Properties predicted by machine learning for materials that may not exist.

We ran ML-r²SCANh on Ba₂ZrS₄ (space group #138) (remark: without LO-TO splitting) and found that its highest phonon wavenumber at q = 0 (without LO–TO splitting) is 410 cm⁻¹.

We ran ML-r²SCAN+rVV10 on Ga(010) on YB₂(101̄1) (aluminium diboride structure) (remark: this method failed a lab check) and found that its interface separation energy is 2.28 J/m^2.

When P3̄m1 CaMg₂N₂(0001) covered by Pmmn Cu₃Sn(100) is calculated with ML-r²SCAN+rVV10 (remark: this method failed a lab check), the work of separation per unit area is 1.06 J/m^2.

When amorphous Hf69Ta18Zr8La5 oxide is calculated with ML-r²SCAN+rVV10 (remark: a learned potential made the glass), the modulus of elasticity is 135 GPa.